compound	symmetry	case	theory	remark	result
orthorhombic Hf$_{2}$N$_{2}$O	No. 36	antisite nitrogen on the oxygen sublattice	ML-PBE0	further charges may be stable	(+1/0) charge transition level above the VBM 0.26 eV
wurtz-stannite Ag$_{2}$CdSiS$_{4}$	-	hydrogen interstitial	an ML model of the study of a defect (r2SCAN, against HSE06's band edges)	further charges may be stable	defect formation enthalpy at mid-gap E$_{F}$ under the growth conditions most favourable to the defect 1.53 eV
In$_{0.0625}$Al$_{0.8125}$Ga$_{0.125}$As$_{0.9375}$Sb$_{0.0625}$/GaAs$_{0.3125}$P$_{0.6875}$ heterojunction, coherently strained to (001)-oriented AlAs$_{0.8125}$Sb$_{0.1875}$	-	-	ML-HSE06+SOC	this method failed a lab check	VBO (In$_{0.0625}$Al$_{0.8125}$Ga$_{0.125}$As$_{0.9375}$Sb$_{0.0625}$ relative to GaAs$_{0.3125}$P$_{0.6875}$) -0.27 eV
tetragonal Sr$_{2}$SiSb$_{4}$	No. 122	-	ML-r2SCAN	-	incompressibility 34.5 GPa
hexagonal Sc$_{3}$FePd$_{2}$Sn$_{3}$	No. 189	-	ML-HSE06	-	predicted band gap 0.00 eV
a-(Ga$_{2}$O$_{3}$)$_{0.361}$(SiO$_{2}$)$_{0.639}$	-	-	ML-r2SCAN+rVV10	a learned potential made the glass	E$_{form}$ -2.44 eV per atom
CaY2CuO5	Pnma	-	ML-r2SCAN and HSE06	-	ε$_{s}$ 18.0
trigonal Sr$_{6}$La$_{5}$Y$_{6}$Sc$_{2}$Ti$_{5}$	No. 156	-	ML-r2SCAN	-	orientation-averaged linear expansion coefficient α(300 K) 11.9 ×10⁻⁶ K⁻¹
Hf$_{87}$Ti$_{9}$Mg$_{2}$B$_{2}$ metallic glass (at.%)	-	-	ML-r2SCAN	a learned potential made the glass	mass density ρ$_{m}$ 12.75 g/cm^3
SiGe with an a-NbO$_{1.52}$N$_{0.65}$ overlayer	-	-	ML-r2SCAN with hybrid band edges	a learned potential made the glass; this method failed a lab check	CBO (Nb$_{1}$O$_{1.52}$N$_{0.65}$ relative to SiGe) 0.10 eV
Rb2CuF6	I4/mmm	-	ML-r2SCAN	-	hole effective mass 15.3 m₀
In(101) deposited on LiCl(001)	-	-	ML-r2SCAN+rVV10 with HSE06 band edges	-	Schottky barrier to the conduction band 3.65 eV
tetragonal CsAgMnS$_{2}$	No. 119	-	ML-r2SCAN	-	average electron effective mass 0.48 m₀
triclinic GaPSeS$_{3}$	No. 1	300 K	ML-r2SCAN+rVV10	-	lattice thermal conductivity κ$_{pure}$ of isotopically pure material 6.0 W m⁻¹ K⁻¹
amorphous Ge47Te13Se40	-	-	ML-r2SCAN	a learned potential made the glass	zero-frequency dielectric constant 22.2
tetragonal CaGd$_{2}$Lu$_{2}$B$_{14}$O$_{28}$	No. 81	300 K	ML-r2SCAN	-	lattice thermal conductivity κ$_{pure}$ of isotopically pure material 4.6 W m⁻¹ K⁻¹